Machine-learning estimates, not calculations

At the ML-predicted HSE06 level, C on the O site paired with K substituting for Si in low quartz (SiO2) (remark: shallow levels aren't counted) shows a -2/-3 level, VBM-referenced of 6.09 eV.
At the ML-estimated HSE06 level, Pd replacing a Si atom next to a C interstitial in 4H-SiC (remark: shallow levels aren't counted) shows a transition level above valence band (+1/0) of 0.93 eV.
At the ML-HSE06 level, Se at a site normally held by O as a nearest neighbour of the Ti interstitial in rutile TiO2 (space group P42/mnm) (remark: shallow levels aren't counted) shows an energy of the +4/+3 transition above the valence band top of 2.72 eV.
According to estimated HSE06, a complex of a Se atom occupying an O site and a F interstitial in zircon, ZrSiO4 (remark: shallow levels aren't counted) has a ε(+1/-1) − E_V of 2.37 eV.